Machine-learning estimates for materials that may not exist.

We ran ML-r2SCAN meta-GGA on LaIr3Ge [P4mm] and found that its bulk modulus is 186 GPa. When Sr2LaCdSnPt [Pnma] is calculated with ML-r2SCAN meta-GGA, the bulk modulus is 44.1 GPa. When Sc4CN [C2/m] is calculated with ML-DFT (PBEsol), the bulk modulus is 93 GPa. We ran ML-r²SCAN+rVV10 on Sr2Si2S5 [P2_1/c] and found that its bulk modulus is 40.7 GPa.